* orthorhombic Ga2 Li1 N11 Ra4 Ta2 W2 (space group Imm2, orthorhombic): ML-DFT (r2SCAN) hole density-of-states effective mass 2.76 m_0
* monoclinic Cl6 Rb1 Ru1 (space group P2/m, monoclinic): ML-r2SCAN+rVV10 hole density-of-states effective mass 5.2 m_0
* La3SnO6 (space group R-3): ML-r2SCAN+U hole density-of-states effective mass 10.2 m_0
* trigonal In1 Nd2 O6 Sc1 (space group P31m, trigonal): ML-r2SCAN+rVV10 hole density-of-states effective mass 4.2 m_0
* orthorhombic O9 Ra4 Ta2 (space group Fdd2, orthorhombic): ML-DFT (r2SCAN) hole density-of-states effective mass 9.1 m_0
* LaNaOS (space group P1): ML-DFT (r2SCAN) hole density-of-states effective mass 4.2 m_0
* rhombohedral Ca3 H2 Hf3 O10 (space group R-3, rhombohedral): ML-DFT (r2SCAN) hole density-of-states effective mass 9.2 m_0
* orthorhombic F2 O1 Se1 (space group Pmn2_1, orthorhombic): ML-r2SCAN+rVV10 hole density-of-states effective mass 3.68 m_0